# Machine-learning estimates for possibly hypothetical materials

the barium stannate–SrZrₓHf₁₋ₓO₃ (x = 0.75) heterointerface on Ba₀.₅Pb₀.₅SnO₃(001) was studied in an ML model of a dielectric-dependent hybrid+SOC (remark: this method failed a lab check), where its band offset CBM(SrZr₀.₇₅Hf₀.₂₅O₃) − CBM(BaSnO₃) equals 2.93 eV.
the β-Al₁.₂₅In₀.₂₅Ga₀.₅O₃–β-AlInₓGa₁₋ₓO₃ (x = 0.25) heterointerface on β-Ga₂O₃(2̄01) was studied in an ML model of a dielectric-dependent hybrid+SOC (remark: this method failed a lab check), where its band offset CBM(β-AlIn₀.₂₅Ga₀.₇₅O₃) − CBM(β-Al₁.₂₅In₀.₂₅Ga₀.₅O₃) equals -0.14 eV.
Within an ML model of a dielectric-dependent hybrid+SOC, the BiGaO₃–Sr₀.₅Ca₀.₅Zr₀.₇₅Ti₀.₂₅O₃ heterointerface on PrScO₃(001) (remark: this method failed a lab check) is found to have a band offset CBM(Sr₀.₅Ca₀.₅Zr₀.₇₅Ti₀.₂₅O₃) − CBM(BiGaO₃) of 0.65 eV.
Within an ML model of a dielectric-dependent hybrid+SOC, the strontium hafnate–BaₓSr₁₋ₓZrO₃ (x = 0.5) heterointerface on PbSn₀.₇₅Ti₀.₂₅O₃(001) (remark: this method failed a lab check) is found to have a band offset CBM(Ba₀.₅Sr₀.₅ZrO₃) − CBM(SrHfO₃) of -0.87 eV.
the CaₓPb₁₋ₓSnO₃ (x = 0.5)–LaAlₓSc₁₋ₓO₃ (x = 0.25) heterointerface on SrTiO₃(001) was studied in an ML model of a dielectric-dependent hybrid+SOC (remark: this method failed a lab check), where its band offset CBM(LaAl₀.₂₅Sc₀.₇₅O₃) − CBM(Ca₀.₅Pb₀.₅SnO₃) equals 2.00 eV.
the potassium niobate–bismuth scandate heterointerface on KTa₀.₅Nb₀.₅O₃(001) was studied in an ML model of a dielectric-dependent hybrid+SOC (remark: this method failed a lab check), where its band offset CBM(BiScO₃) − CBM(KNbO₃) equals 1.34 eV.
Within an ML model of a dielectric-dependent hybrid+SOC, β-Ga2O3/β-AlGaO3 on β-Al1.25Ga0.75O3(010) (remark: this method failed a lab check) is found to have a band offset CBM(β-AlGaO₃) − CBM(β-Ga₂O₃) of 1.18 eV.
the β-AlₓIn₁₋ₓGaO₃ (x = 0.5)–β-Al₁.₂₅In₀.₅Ga₀.₂₅O₃ heterointerface on β-Al₁.₂₅In₀.₅Ga₀.₂₅O₃(001) was studied in an ML model of a dielectric-dependent hybrid+SOC (remark: this method failed a lab check), where its band offset CBM(β-Al₁.₂₅In₀.₅Ga₀.₂₅O₃) − CBM(β-Al₀.₅In₀.₅GaO₃) equals 0.46 eV.
Within an ML model of a dielectric-dependent hybrid+SOC, PbHf0.25Sn0.75O3/BaSnO3 on BaSnO3(001) (remark: this method failed a lab check) is found to have a band offset CBM(BaSnO₃) − CBM(PbHf₀.₂₅Sn₀.₇₅O₃) of -1.49 eV.
the potassium niobate–calcium titanate heterointerface on KTaO₃(001) was studied in an ML model of a dielectric-dependent hybrid+SOC (remark: this method failed a lab check), where its band offset CBM(CaTiO₃) − CBM(KNbO₃) equals 0.79 eV.
the β-(InₓGa₁₋ₓ)₂O₃ (x = 0.125)–β-AlGaO₃ heterointerface on β-Al₀.₅In₀.₂₅Ga₁.₂₅O₃(001) was studied in an ML model of a dielectric-dependent hybrid+SOC (remark: this method failed a lab check), where its band offset CBM(β-AlGaO₃) − CBM(β-In₀.₂₅Ga₁.₇₅O₃) equals 1.02 eV.
Within an ML model of a dielectric-dependent hybrid+SOC, the KTaₓNb₁₋ₓO₃ (x = 0.25)–LaAlₓSc₁₋ₓO₃ (x = 0.5) heterointerface on Sr₀.₅Pb₀.₅TiO₃(001) (remark: this method failed a lab check) is found to have a band offset CBM(LaAl₀.₅Sc₀.₅O₃) − CBM(KTa₀.₂₅Nb₀.₇₅O₃) of 3.37 eV.